## bismuth(011̄2) contact to antimony telluride monolayer
ML-r²SCAN+rVV10 results
unrelaxed interfacial cleavage energy: 0.4 J/m2